Machine-learned estimates follow: all values approximate what the named method would give, and none is a calculation or measurement. Some random noise has been added.

The estimated r2SCAN prediction for the dopant segregation energy of the Ru_i defect at the interface between TaC and Si(001) (remark: an idealized interface) is -2.6 eV.
Method: estimated r2SCAN; property: segregation energy (energy change on moving the dopant from inside the semiconductor to its most stable interface site); structure: one Mn atom in an interstitial position sitting between the amorphous Ti0.8B0.2O1.63N0.18 film and the SiGe(001) surface (remark: an idealized interface; a learned potential made the glass); value: -0.1 eV.
Evaluating the segregation energy (negative when the best interface site is more stable than a site inside the semiconductor) for one vanadium atom in an interstitial position at the W (bcc)/SiGe(001) interface (remark: an idealized interface) with estimated r2SCAN gives -2.7 eV.
[estimated r2SCAN] The segregation energy (final minus initial energy as the dopant leaves the semiconductor interior for the best interface site) for an interface between RhSn2 (relaxed from COD 1523795) and Si(111) containing a single vanadium interstitial (remark: an idealized interface) is -1.6 eV.
With the estimated r2SCAN functional, the interface segregation energy (referenced to the dopant inside the semiconductor, negative if the best interface site attracts it) for one Bi atom in place of a host Si atom placed at the amorphous ZrO1.71N0.19-on-SiGe3(001) interface (remark: an idealized interface; a learned potential made the glass) works out to about -1.3 eV.
Estimated r2SCAN dopant segregation energy for Al on a host lattice site at the Si(110) face beneath a layer of Pt7Cu (relaxed from COD 9017665) (remark: an idealized interface): -1.47 eV.
Question: For Al on a host lattice site at an interface site in the amorphous Hf0.6Mg0.4O1.6/Si(001) stack (remark: an idealized interface; a learned potential made the glass), what is the segregation energy in estimated r2SCAN? Answer: -1.1 eV.
Within estimated r2SCAN, the interfacial segregation energy for Mg substituting for Ge at the buried interface of Ta2Ni-covered Ge(001) (remark: an idealized interface) comes to -1.85 eV.
For a system consisting of a substitutional Se atom where ScSi meets Ge(110) (remark: an idealized interface), the estimated r2SCAN interfacial dopant segregation energy is -2.4 eV.
Estimated r2SCAN predicts the interface segregation energy (referenced to the dopant inside the semiconductor, negative if the best interface site attracts it) for an extra Ru atom between lattice sites at the interface of Ge(110) with an overlayer of Tl (hcp) (remark: an idealized interface) to be -1.3 eV.
For a single Nb interstitial at the plane of contact between IrGe and Si(111) (remark: an idealized interface), estimated r2SCAN gives the dopant segregation energy (positive if the dopant prefers the semiconductor interior to every interface site) as -2.6 eV.
Method: estimated r2SCAN; property: interfacial segregation energy; structure: one Fe atom in an interstitial position at the Si(001) face beneath a layer of ScGe (CrB type) (remark: an idealized interface); value: about -2.2 eV.
